crystal; space group; case; theory; result
Na₂NiHfO₄; C2/c, no. 15; 300 K; ML-r2SCAN+U; κ_lat without phonon-isotope scattering 5.8 W/m-K
In3AsSe2S; Cm; -; ML-r2SCAN meta-GGA; average lattice thermal conductivity κL at 300 K without isotope scattering (Boltzmann transport equation, r2SCAN) 3.9 W/m-K
AlZnInS4; I-42m; -; ML-r2SCAN meta-GGA; average lattice thermal conductivity κL at 300 K without isotope scattering (Boltzmann transport equation, r2SCAN) 10.7 W/m-K
InSiTe3; P-31m; at 300 K; ML-r2SCAN meta-GGA; κ_lat without phonon-isotope scattering 1.85 W/m-K
K2PtC2; P-3m1; at 300 K; ML-r2SCAN meta-GGA; κ_lat without phonon-isotope scattering 8.4 W/m-K
Bi₃Cu₉Cd₃SnS₁₃; R3, no. 146; temperature: 300; ML-r2SCAN meta-GGA; average lattice thermal conductivity κL at 300 K without isotope scattering (Boltzmann transport equation, r2SCAN) 0.72 W/m-K
KGaO₂; Pna2₁, no. 33; -; ML-r2SCAN+rVV10; average lattice thermal conductivity κL at 300 K without isotope scattering (Boltzmann transport equation, r2SCAN) 2.08 W/m-K
Be₂O₃; R3̄c, no. 167; 300 K; ML-r2SCAN meta-GGA; κ_lat without phonon-isotope scattering 54 W/m-K